Machine-learning estimates, not calculations

{"formula": "polar orthorhombic HfO2", "case": "Ni_Hf-Sc_Hf pair", "xc": "ML-predicted HSE06", "remark": "shallow levels aren't counted", "energy of the -3/-4 transition below the conduction band bottom [eV]": 0.9}